Values estimated by a neural network for materials that may not exist

Task: estimate the ML-DFT (r2SCAN) result for Co21Cu6Be25Ge2 (I-4m2).
Answer: cohesive energy per atom 4.33 eV/atom

Task: estimate the ML-DFT (r2SCAN) result for cubic Ga4Mg4Ca3 (I-43m).
Answer: cohesive energy per atom 2.55 eV/atom

Q: What does ML-r²SCAN+rVV10 give for monoclinic HfAlCdTe6Pt (P2_1)?
A: The cohesive energy per atom is 3.83 eV/atom.

Q: What does ML-DFT (r2SCAN) give for cubic GaPt3Li (P2_13)?
A: The cohesive energy per atom is 4.93 eV/atom.

Task: estimate the ML-DFT (r2SCAN) result for monoclinic Cr3Mn9Zr6Cs2B24 (C2/m).
Answer: cohesive energy per atom 5.68 eV/atom

Task: estimate the ML-DFT (r2SCAN) result for Na2TiAgP3S10 (P1).
Answer: cohesive energy per atom 3.65 eV/atom

Task: estimate the ML-r²SCAN+rVV10 result for tetragonal SnMg9HfS3O9 (I4).
Answer: cohesive energy per atom 5.20 eV/atom

Q: What does ML-DFT (r2SCAN) give for monoclinic Ir7La3Ge4 (C2/m)?
A: The cohesive energy per atom is 6.27 eV/atom.